At the ML-r²SCAN+U level, LiTi4VO8 (C2/m, #12) (remark: without LO-TO splitting) shows an ω_max(Γ) of 654 cm⁻¹.